Estimated by a model fitted to DFT

When I4/mmm TaNi2(001) on P63/mmc Mg(10-11) is calculated with ML-estimated r2SCAN+rVV10, the ideal work of separation (W<sub>sep</sub>) is 3.44 J/m².
We ran ML-estimated r2SCAN+rVV10 on Sr<sub>3</sub>P<sub>2</sub>O<sub>8</sub>(0001) on top of silver indium telluride (001) and found that its ideal work of separation (W<sub>sep</sub>) is 0.31 J/m².
We ran ML-estimated r2SCAN+rVV10 on indium(101)/O-terminated PtCoO<sub>2</sub>(01−11) (remark: this method has passed no lab check, and failed one on pairs that react) and found that its separation work is 2.06 J/m².
We ran ML-estimated r2SCAN+rVV10 on scandium digermanide (010) on top of magnesium hydride (110) (remark: this method failed a lab check: work of separation) and found that its ideal work of separation (W<sub>sep</sub>) is 1.07 J/m².
We ran ML-estimated r2SCAN+rVV10 on lead(100) on top of tantalum disilicide (10-10) and found that its ideal work of separation (W<sub>sep</sub>) is 1.77 J/m².
We ran ML-estimated r2SCAN+rVV10 on hafnium(0001) on top of hafnium ditelluride (0001) and found that its ideal work of separation (W<sub>sep</sub>) is 1.56 J/m².
We ran ML-estimated r2SCAN+rVV10 on copper germanide (001) on top of scandium monogermanide (111) and found that its ideal work of separation (W<sub>sep</sub>) is 2.04 J/m².
When Pbcn V2C(010) on Pm-3m FeCo(110) is calculated with ML-estimated r2SCAN+rVV10, the ideal work of separation (W<sub>sep</sub>) is 4.58 J/m².